Machine-learning estimates, not calculations

crystal, method, work of interfacial separation [J m⁻²]
ZrGe2(010) [Cmcm]/Nb3Te4(10-10) [P63/m] interface, ML-predicted r2SCAN+rVV10, 1.94